Estimates, from a fitted model

ML-estimated elastic modulus [GPa]
Nb0.6195Ta0.2655Fe2: 260
SrSm2Bi2O7: 110
CrSrH2O5: 53
Cs3SbAuRh: 20
NiTa2N: 320
W3Se2: 100
CoCON (P63mc): 100
Ti0.7Ni1.3: 220
SrZnSi: 90
LaAl0.9Ga0.1FeSn2: 110
Bi4H9Br3O9: 45
GdPWO7: 110
Cr2NbTaSe8 (P42/mnm): 72
Cr0.31W0.69: 360
SnCoGaS: 110
C4Cl3O4Br: 13